Approximate values: calculated results with some random noise added.

With the approximate r2SCAN+rVV10 with HSE06 band edges functional, the electron Schottky barrier for hexagonal LaCu2(0001) on top of trigonal Ge2Sb2Te5(0001) (remark: this method failed a lab check: a barrier's change between two metals on one substrate) works out to -0.16 eV.
Next is Pnma Ni2Si(001) on Fm-3m LaN(100) (remark: this method failed a lab check: a barrier's change between two metals on one substrate), where approximate r2SCAN+rVV10 with HSE06 band edges puts the electron Schottky barrier at -0.57 eV.
Turning to diamond(100) with a ZrGa overlayer (remark: this method failed its lab check), the approximate r2SCAN with HSE06 band edges electron Schottky barrier amounts to 3.85 eV.
Approximate r2SCAN with HSE06 band edges electron Schottky barrier for diamond(110) with an YIr overlayer (remark: this method failed its lab check): 4.18 eV.
At the approximate r2SCAN+rVV10 with HSE06 band edges level, the electron Schottky barrier for tetragonal Hf3Te2(001) on top of cubic BaF2(111) (remark: this method failed a lab check: a barrier's change between two metals on one substrate) is 4.12 eV.
Next is amorphous Ho0.9Hf0.1O1.55 on GaN (remark: a learned potential made the glass; this method failed a lab check: barrier for electrons; 4f levels left out), where approximate r2SCAN with hybrid band edges puts the conduction band offset (Ho0.9Hf0.1O1.55 minus GaN) at 1.05 eV.
The electron Schottky barrier obtained with approximate r2SCAN with HSE06 band edges for AlN(0001) with an ErSi overlayer (remark: this method failed its lab check; 4f levels left out) is about 2.24 eV.
The short answer is that the approximate r2SCAN with HSE06 band edges electron Schottky barrier for SiGe(100) with a VCo2Ga overlayer (remark: this method failed its lab check) is about 0.65 eV.
If approximate r2SCAN with HSE06 band edges is used for Ge(110) with an AuAl2 overlayer (remark: this method failed its lab check), the resulting electron Schottky barrier is 0.16 eV.
Note on 4H-SiC(000-1) with a Hf2Ni overlayer (remark: this method failed its lab check): electron Schottky barrier with approximate r2SCAN with HSE06 band edges is about 1.90 eV.
